Values estimated by a neural network for real and hypothetical materials

| compound | theory | remark | electron barrier from the first layer into the second [eV] |
|---|---|---|---|
| In0.5625Ga0.4375P/Al0.3125Ga0.6875As0.5Sb0.5 on InP(110) | ML-HSE06 with spin–orbit coupling | this method failed a lab check | 0.5 |
| In₀.₃₇₅Ga₀.₆₂₅As₀.₀₆₂₅Sb₀.₉₃₇₅/InAs interface grown on In₀.₁₂₅Al₀.₈₇₅Sb(001) | ML-HSE06 with spin–orbit coupling | this method failed a lab check | -0.6 |
| GaAs₀.₁₂₅Sb₀.₈₇₅/In₀.₆₂₅Al₀.₃₇₅P interface grown on GaSb(110) | ML-HSE06 with spin–orbit coupling | this method failed a lab check | -0.2 |
| In₀.₆₈₇₅Al₀.₃₁₂₅As₀.₃₁₂₅Sb₀.₆₈₇₅/InAs interface grown on GaSb(110) | ML-HSE06 with spin–orbit coupling | this method failed a lab check | -0.9 |
| Al₀.₈₇₅Ga₀.₁₂₅As₀.₅Sb₀.₅/In₀.₆₈₇₅Ga₀.₃₁₂₅As₀.₅P₀.₅ interface grown on InP(001) | ML-HSE06 with spin–orbit coupling | this method failed a lab check | -0.8 |
| GaAs₀.₃₁₂₅P₀.₆₈₇₅/AlAs₀.₅₆₂₅P₀.₄₃₇₅ interface grown on GaAs(110) | ML-HSE06 with spin–orbit coupling | this method failed a lab check | -0.2 |
| Al0.5Ga0.5P0.6875Sb0.3125/Ge on Ge(110) | ML-HSE06 with spin–orbit coupling | this method failed a lab check | -0.1 |
| In₀.₃₇₅Ga₀.₆₂₅As/In₀.₂₅Al₀.₇₅As₀.₈₇₅Sb₀.₁₂₅ interface grown on GaAs(001) | ML-HSE06 with spin–orbit coupling | this method failed a lab check | 0.5 |
| ZnS₀.₆₂₅Te₀.₃₇₅/Si₀.₇₈₁₂₅Ge₀.₂₁₈₇₅ interface grown on Ge(001) | ML-HSE06 with spin–orbit coupling | this method failed a lab check | -0.6 |
| CdTe/Hg₀.₅Zn₀.₂₅Mg₀.₂₅Te interface grown on CdTe(001) | ML-HSE06 with spin–orbit coupling | this method failed a lab check | -0.3 |
| GaAs0.3125Sb0.6875/In0.1875Al0.8125As0.3125Sb0.6875 on GaSb(001) | ML-HSE06 with spin–orbit coupling | this method failed a lab check | 0.7 |
| In₀.₆₂₅Al₀.₃₇₅As/AlAs₀.₅₆₂₅Sb₀.₄₃₇₅ interface grown on InP(001) | ML-HSE06 with spin–orbit coupling | this method failed a lab check | 0.5 |
| In₀.₆₂₅Ga₀.₃₇₅P₀.₁₈₇₅Sb₀.₈₁₂₅/In₀.₉₃₇₅Ga₀.₀₆₂₅As interface grown on GaSb(001) | ML-HSE06 with spin–orbit coupling | this method failed a lab check | -0.6 |
| In0.25Ga0.75As0.3125Sb0.6875/In0.125Al0.875As0.25Sb0.75 on GaSb(001) | ML-HSE06 with spin–orbit coupling | this method failed a lab check | 0.8 |
| Ge/Si0.9375Sn0.0625 on Si0.5Ge0.5(001) | ML-HSE06 with spin–orbit coupling | this method failed a lab check | -0.5 |
| In₀.₈₇₅Ga₀.₁₂₅As/GaAs interface grown on InP(001) | ML-HSE06 with spin–orbit coupling | this method failed a lab check | 0.4 |